Estimates from a network trained on simulations (not calculations):

ordered Mg₀.₅Zn₀.₅BeSe₂ in I-4, magnesium antisite on the zinc site, at the chemical potential limit most favorable to the defect by ML-r²SCAN+rVV10 with HSE06 band edges (remark: further charges may be stable) -> formation energy with Fermi level in mid gap 0.02 eV